Estimated by a model fitted to DFT

ML-predicted r²SCAN+rVV10 run on interface between cadmium(0001) and ruthenium dioxide (101) (remark: this method has passed no lab check, and failed one on pairs that react) finished: work of separation = 1.14 J/m2
ML-predicted r²SCAN+rVV10 run on tetragonal Hf₃Si₂(100) on top of rhombohedral yttrium oxyfluoride (011̄2) (remark: this method failed a lab check: work of separation) finished: work of separation = 2.1 J/m2